Estimated by a model fitted to DFT

[ML-estimated HSE06] Si3N4, Pd_i(+1), β-phase: migration barrier = 0.18 eV
[ML-predicted HSE06] GeO2, interstitial W atoms with charge +1, α-quartz: activation energy for migration = 1.23 eV
[surrogate r2SCAN] MgO (Fm-3m), migration of interstitial carbon, rock-salt, charge -2: long-range migration barrier = 2.24 eV
[ML-DFT-r2SCAN] BAs (F-43m), vanadium migration by the interstitial mechanism, zinc-blende, charge 0: migration barrier = 2.6 eV
[ML-estimated r2SCAN] monoclinic ZrO2, mobile interstitial Ni in charge state +3: migration barrier = 3.15 eV
[surrogate HSE06] silicon, Cu on interstitial sites with charge -1: rate-limiting migration barrier = 0.55 eV
[ML-HSE06] HfO2, Si substituting O and migrating via a O vacancy with charge 0, monoclinic: energy barrier for diffusion (excluding formation) = 2.89 eV
[estimated r2SCAN] crystalline InGaZnO4, with Ga and Zn ordered in rows, diffusing Ca interstitials in the +2 charge state: migration energy = 1.16 eV
[ML-estimated r2SCAN] hexagonal La2O3, Bi atom at an interstitial site with charge +1: migration barrier = 0.82 eV
[ML-predicted HSE06] ZnSe (F-43m), Ti(i)^+2, zinc-blende: migration barrier = 1.29 eV
[ML-HSE06] Cu2O (Pn-3m), Fe atom at an interstitial site, q = 0, cuprite: kinetic barrier to long-range diffusion = 0.35 eV
[surrogate r2SCAN] ZnS (F-43m), migration of interstitial Co, zinc-blende, charge +3: kinetic barrier to long-range diffusion = 1.12 eV